Within ML-DFT (PBEsol), the (21-32) surface plane of hexagonal P3SZr5 in #193 is found to have a WF of 3.6 eV. Within ML-r2SCAN+rVV10, the (0001) surface plane of hexagonal In5V in #191 is found to have a WF of 4.1 eV. The (110) surface plane of cubic Cu4HgSc in #216 was studied in ML-DFT (PBEsol), where its WF equals 4.4 eV. The (01-12) surface plane of trigonal CTh2 in #164 was studied in ML-r2SCAN meta-GGA, where its WF equals 2.8 eV.